A neutral vacancy on the Bi sublattice (V_Bi) in SrCaAuBi [P4/nmm] (Bi-rich) was studied in ML-DFT (r2SCAN), where its formation energy equals 2.4 eV.